* Fddd TiSi2(111) on P-6m2 TaN(10-10): ML-r²SCAN+rVV10 contact potential -0.87 eV
* Pd20Te7(11-20) grown on Ni2Si(100): ML-r²SCAN+rVV10 contact potential 0.24 eV
* P63/mmc TaS2(0001) on P-421c Pd4S(100): ML-r²SCAN+rVV10 contact potential 1.21 eV
* Nb3Pt(111) grown on Th(100): ML-r²SCAN+rVV10 contact potential 0.47 eV